Machine-learning estimates, not calculations

Fm-3m Cs2GeF6(111) on F-43m BP(111)B
functional: ML-r2SCAN+rVV10
work of separation: 0.2 J/m²

L12 ThRh3 (100) deposited on tetragonal Ti4O5 (001)
functional: ML-r2SCAN+rVV10
work of separation: 3.8 J/m²

cubic TiIr3 (100) deposited on cubic SnF3 (100)
functional: ML-r2SCAN+rVV10
remark: this method failed a lab check: work of separation
work of separation: 1.6 J/m²

cubic Ir (110) deposited on hexagonal ScTe (10-13)
functional: ML-r2SCAN+rVV10
work of separation: 3.9 J/m²